A neutral Te vacancy in CaZn3Te4 (space group Pmn21) (Te-rich) was studied in ML-r²SCAN+rVV10, where its defect formation enthalpy ΔHf equals 3.15 eV.
Within ML-r²SCAN+rVV10, a neutral S monovacancy (V_S) in CsRbSnS3 (space group C2/m, No. 12) (S-rich regime) is found to have a defect formation enthalpy ΔHf of 1.47 eV.
A neutral N vacancy in Sc2AlN3 (space group C2/c) (N-rich) was studied in ML-r2SCAN, where its defect formation enthalpy ΔHf equals 3.72 eV.
A neutral O monovacancy (V_O) in NaLaTiO4 (space group P4/nmm, No. 129) (O-rich regime) was studied in ML-r²SCAN+U, where its defect formation enthalpy ΔHf equals 5.54 eV.